Values estimated by a neural network.

With ML-r2SCAN+U, we obtain for rhombohedral palladium scandium titanium oxide (PdSc2TiO6) (R3) an effective mass of electrons in the (001) plane of 10.7 m0.

Calculations on monoclinic ordered TmLuSn0.5Ge0.5O4 (Cm) with ML-r2SCAN+rVV10 yield a ΔE to next CB of 0.90 eV.

Calculations on orthorhombic Mn-Nb-Ga compound MnNb2Ga (Immm) with ML-DFT (r2SCAN) yield an elastic constant C66 of 91.4 GPa.

Calculations on monoclinic BiAs3O9 (P2_1/m) with ML-DFT (r2SCAN) yield a Θ_D of 367 K.

Calculations on hexagonal hafnium aluminum carbide (Hf10Al9C16) (P6_3/mmc) with ML-DFT (r2SCAN) yield a cohesive energy of 6.98 eV atom⁻¹.

With ML-r2SCAN+rVV10, we obtain for C3H15Cl3MnIO3P (P21) an elastic constant C12 of 11 GPa.

With ML-DFT (r2SCAN), we obtain for rhombohedral Ba2Zn(BiO3)2 (R-3m) a F_vib including zero-point energy at 1000 K of -363 meV per atom.

With ML-DFT (r2SCAN), we obtain for C5H7N3OS (P-1) an electronic band gap at the r2SCAN level without SOC of 3.41 eV.